Machine-learning estimates, not calculations

VN (100) [Fm-3m] grown on MoB (001) [I4_1/amd]; ML-r2SCAN+rVV10; work of separation (WoS) 2.8 J/m²